Estimates from a network trained on simulations for materials that may not exist

With ML-r²SCAN+rVV10, we obtain for C30H32Br6CuO4P2S4 in P-1 a predicted band gap of 1.11 eV.

Calculations on V₂AlC(0001) on Ba₂ZrS₄(001) with ML-r²SCAN+rVV10 with HSE06 band edges (remark: this method failed a lab check) yield an electron barrier of -1.04 eV.

With ML-r2SCAN, we obtain for CaZn₃NiAs₂Pd₉ in No. 194 a formation energy of -0.47 eV per atom.

Calculations on GaAsTeSe glass (atomic ratio Ga:As:Te:Se = 26:36:18:20) with ML-r²SCAN+D3 (remark: a learned potential made the glass) yield a predicted gap without tail states of 1.45 eV.

With an ML model of the study of adsorption in HSE06+D4 (starting from r²SCAN's structures), we obtain for a (100) slab of Al₄Ru in No. 65 an adsorption energy of H by HSE06+D4 of -0.53 eV.

Calculations on Sn₃Ag₄Ga₃Ba₆ in No. 63 with ML-r²SCAN+rVV10 yield a plasma frequency of 1.67 eV.

With ML-r2SCAN, we obtain for Be₂GeON₂ in No. 36 an electron effective mass of 0.42 electron masses.

With ML-HSE06, we obtain for ZnAg₂TiF₈ in No. 2 an electronic permittivity of 2.61.